All results below come from a machine-learned surrogate that estimates what the named method would give; none is a calculation or measurement. Some random noise has been added.

Property: energy of segregation (dopant at the optimal interface site minus dopant in the semiconductor); system: a substitutional S atom at the interface between Ti3Au (relaxed from COD 1510314) and Si(001) (remark: an idealized interface); ML-r2SCAN value: about -2.4 eV.
In ML-r2SCAN, the segregation energy (energy change on moving the dopant from inside the semiconductor to its most stable interface site) associated with the RhSi/Si(110) heterointerface hosting a single Zn atom replacing Si (remark: an idealized interface) is about -1.9 eV.
As for a single Pt interstitial trapped at a vacancy on the O sublattice in anatase TiO2, the pair binding energy (neutral charge states, negative if unbound) with ML-HSE06 comes out at 1.5 eV.
What does ML-r2SCAN give for the segregation energy (energy change on moving the dopant from inside the semiconductor to its most stable interface site) of one Au atom in an interstitial position at the interface of Si(001) with an overlayer of amorphous Al0.6Nd0.4O1.5 (remark: an idealized interface; a learned potential made the glass)? about -1.04 eV.
